PdBi2/single-layer GaSe junction / ML-r2SCAN+rVV10 with HSE06 band edges (remark: this method failed a lab check) / electron barrier 0.5 eV
AuOs on amorphous HfSiO4 / ML-DFT-r2SCAN (remark: a learned potential made the glass) / unrelaxed work of separation 0.3 J/m²